Estimates for ideal, clean interfaces

compound  functional  remark  work of interfacial separation [J m⁻²]
B2 VTc(100)/rhombohedral KTbS2(0001) interface  ML-predicted r2SCAN+rVV10  this method failed a lab check: work of separation  0.4